Estimates from a network trained on simulations for known or invented materials

Within ML-r²SCAN+rVV10, bilayer MnTe2 (remark: this method failed a lab check) is found to have a work of separation of 0.38 J/m².
Within ML-r²SCAN+rVV10, Al$_{4}$Ga$_{6}$Sb$_{5}$As$_{3}$P$_{2}$ (Pna2$_{1}$, #33) is found to have an E$_{f}$ of -0.4 eV per atom.